Neural-network predictions for materials that may not exist:

ML-r2SCAN+rVV10 with HSE06 band edges run on Ta2N(10-10)/CaO(100) stack (remark: this method failed a lab check) finished: barrier height Φ_Bn = 1.18 eV
ML-r2SCAN with HSE06's shift run on amorphous silicon aluminum boron oxynitride (Si0.49Al0.44B0.07O1.163N0.388) (remark: a learned potential made the glass; this method failed a lab check) finished: estimated Tauc bandgap E_g = 5.58 eV
ML-HSE run on BS7Sc3Zn (space group P6_3) finished: estimated band gap E_g = 2.36 eV
ML-r²SCAN run on Cr2MgMo2Ti (1-10) surface (space group P-1) finished: work function φ = 3.91 eV
ML-r²SCAN run on Rh dissolved in Ni at 550 K finished: GB segregation free energy = -0.25 eV
ML-HSE run on Li4Mn(BS3)2 (space group Pnnm) finished: estimated band gap E_g = 3.55 eV
ML-r2SCAN+rVV10 with HSE06 band edges run on HgCd2Se3 (space group Cc), Mg on Cd's site, in the growth that favours it most (remark: further charges may be stable) finished: formation energy for E_F in the middle of the band gap = 0.04 eV
ML-HSE06 + spin-orbit coupling run on In0.625Al0.375As/AlAs0.125Sb0.875 on InP(001) (remark: this method failed a lab check) finished: electron barrier from the first layer into the second layer = 0.56 eV
ML-r2SCAN+rVV10 run on Be9Cd3Hg4S16 (space group C2/m) finished: CBM effective mass = 0.34 m_0
ML-r²SCAN run on Al3CuP2Se2 (114) surface (space group P-4m2), from the bulk band edges finished: ionization potential = 5.21 eV
ML-r2SCAN+rVV10 run on amorphous Mg0.47Si0.26Hf0.21Ge0.06O1.53 (remark: a learned potential made the glass) finished: formation energy = -3.09 eV per atom
ML-r²SCAN run on Hf4N4Ni (space group I4/mmm) finished: bulk modulus K = 251 GPa
ML-r2SCAN+rVV10 run on C11H19NO5 (space group P2_1) finished: CBM effective mass = 8.6 m_0
ML-r²SCAN run on N43Ti36 (space group R3) finished: estimated band gap E_g = 0.00 eV
ML-r2SCAN+rVV10 run on Ge2S3Sb5Se16 (space group C2) (remark: without LO-TO splitting) finished: top zone-centre optical mode = 372 cm⁻¹
ML-HSE run on amorphous Si0.56La0.28Y0.08Ti0.08O1.82 (remark: a learned potential made the glass) finished: estimated band gap including tail states = 5.04 eV